Estimates, from a fitted model

# ML-estimated elastic constant C33 [GPa]; ML-estimated characteristic Debye temperature [K]; ML-estimated heat of formation [eV/atom]; ML-estimated highest zone-centre phonon frequency [cm-1]; ML-estimated bulk modulus B [GPa]
Mg<sub>0.2</sub>Zr<sub>0.8</sub>, 116 296 -0.04 242 78
P6/mmm B2GdIr3, 357 371 -0.66 594 249
Mo<sub>5</sub>GeB<sub>2</sub>, 397 484 -0.36 554 272
HgCl<sub>0.1</sub>Br<sub>0.9</sub>, 57 106 -0.54 241 17.1
GeO, 58 380 -1.41 571 39.6
TiGa<sub>2</sub>, 204 434 -0.44 278 108
BaCd(CS<sub>3</sub>)<sub>2</sub>, 41.7 215 -0.73 1021 27.6
CaCd<sub>2</sub>, 74 221 -0.32 172 41.1
Sr<sub>2</sub>Li<sub>2</sub>Ta<sub>2</sub>Sb<sub>2</sub>O<sub>13</sub>, 234 457 -2.65 876 123
CeRhIn4.5Sn0.5, 129 219 -0.54 199 79
ordered Al<sub>0.75</sub>In<sub>0.25</sub>N, 338 693 -1.22 773 181
MgPtCl<sub>6</sub> (R-3, #148), 53 214 -1.17 378 23.9
Cs3Si3N5, 126 314 -1.05 1081 66
Mn<sub>3.69</sub>Sn<sub>0.31</sub>, 178 392 -0.03 300 107
FeCoO<sub>3</sub>, 305 579 -1.52 646 223
Ba<sub>4</sub>Nb<sub>2</sub>S<sub>9</sub>, 68 218 -1.82 448 36.7
platinum monocarbide (PtC), 509 319 0.29 999 234
Cu<sub>0.1455</sub>Ag<sub>0.0045</sub>Bi<sub>2</sub>Se<sub>3</sub>, 59 161 -0.31 180 39.6
YH<sub>2</sub>Pd<sub>2</sub>, 168 278 -0.61 874 113
Cs0.95Rb0.05O1.87, 43.7 137 -1.01 1130 18.4
W<sub>5</sub>Pd<sub>3</sub>, 422 330 -0.04 244 269
HoCr2Ge6Au4, 177 255 -0.20 268 113
AgCr<sub>2</sub>O<sub>8</sub>Rb<sub>3</sub>, 51 224 -1.80 940 31.8
PrZr3B15, 448 832 -0.64 1059 208
Yb<sub>0.6</sub>Y<sub>0.4</sub>PO<sub>4</sub>, 309 511 -3.30 1113 140
RbYF4, 92 306 -3.99 431 48.5
R-3m BaPtI6, 35.3 108 -0.88 179 14.5
K3Na3WS3O15, 69 333 -2.03 1221 33.1
KInF4, 66 288 -2.90 510 40.5
CaLi<sub>4</sub>Sb<sub>2</sub>, 68 331 -0.85 379 33.5
YbP0.6As0.4O4, 283 463 -3.01 1049 143
TbMn<sub>2</sub>B<sub>2</sub>C, 281 529 -0.51 875 154